Surrogate-model predictions for materials that may not exist (not calculations).

Ba2Y2Ga6Pt7 (space group P4/mmm) by ML-r2SCAN → minimum unscreened plasma energy over polarizations 1.97 eV
manganese iron fluoride (Mn2FeF8) (space group I-42m) by ML-r2SCAN+U → minimum unscreened plasma energy over polarizations 0.56 eV
Hf2TiAgN (space group P4/mmm) by ML-r2SCAN → minimum unscreened plasma energy over polarizations 2.76 eV
Al1 B1 Ga5 Ir4 Mn2 (space group Pm) by ML-r2SCAN → minimum unscreened plasma energy over polarizations 2.01 eV